# Approximate values from a learned model for real and hypothetical materials (not first-principles results)

ML-r2SCAN gives K2S (#227) an electronic part of the relative permittivity at the r²SCAN level of 2.89.
ML-HSE06 predicts that Be10O7N2 (R3m) has an electronic dielectric constant of 3.22.
ML-r2SCAN predicts that AcY2Tl3Se6 (#12) has an electronic part of the relative permittivity at the r²SCAN level of 7.10.
ML-r2SCAN and r2SCAN+rVV10 gives Sb2TeS2 (Pmn21) an electronic dielectric constant of 19.0.
ML-HSE06, on the structure from r2SCAN+rVV10 gives Tm2SrTe4 (#166) an ion-clamped dielectric constant from the HSE06 hybrid functional of 6.84.
ML-HSE06 gives NaSiBO4 (I-4) an electronic dielectric constant of 2.44.
ML-r2SCAN gives Zn2MgSeO6 (#15) an electronic part of the relative permittivity at the r²SCAN level of 3.82.
ML-HSEsol predicts that Sn8LiCs4PoBr3Cl16 (#1) has an electronic dielectric constant of 4.02.
ML-HSE06 predicts that AcAsO3 (#11) has an electronic dielectric constant of 3.92.
ML-HSE06, on the structure from r2SCAN+rVV10 predicts that Cd3LiAs2P3 (#1) has an ion-clamped dielectric constant from the HSE06 hybrid functional of 10.4.
ML-r2SCAN and r2SCAN+rVV10 gives Sn2(OH)2Cl6·5H2O (#15) an electronic dielectric constant of 2.72.
ML-HSE06 predicts that AlGaBN3 (#25) has an electronic dielectric constant of 4.44.
ML-r2SCAN gives Ti2HfCa3N6 (#62) an electronic dielectric constant of 7.32.
ML-HSE06 gives TaMnO3F (#2) an electronic dielectric constant of 3.57.
ML-r2SCAN+U and HSE06 gives TiMnCa2O6 (#225) an electronic dielectric constant of 5.65.
ML-r2SCAN and r2SCAN+rVV10 predicts that TiK4Te3S5 (#88) has an electronic dielectric constant of 5.82.